Properties predicted by machine learning for materials that may not exist

formula	space group	case	method	remark	result
YAl	#12	-	ML-DFT (r2SCAN)	-	plasma frequency 2.55 eV
Ta14NbSn	#166	-	ML-DFT (r2SCAN)	-	energy of formation 0.01 eV per atom
AmSc2N3	P-3m1	interstitial Am, in the growth that favours it most	ML-r2SCAN with HSE06 band edges	further charges may be stable	formation energy with Fermi level in mid gap 4.87 eV
a-HfO2 with a largely disordered La3Cr metal gate	-	-	ML-DFT (r2SCAN)	a learned potential made the glass; this method failed a lab check	effective work function 3.32 eV
ScV6FeI16	#12	-	ML-hybrid DFT (HSE06)	-	estimated band gap 2.29 eV
CaZn	#221	-	ML-DFT (r2SCAN)	-	plasma energy in r2SCAN 6.52 eV
a-Si–Y–La–O (27 at.% Si, 5.9 at.% Y, 1.7 at.% La and 65.4 at.% O)	-	-	ML-DFT (r2SCAN)	a learned potential made the glass	formation energy -3.09 eV/atom
InPS4	#23	Gd_In defect	ML-hybrid DFT (HSE06)	further charges may be stable; 4f levels left out	transition level above valence band (+1/0) 0.14 eV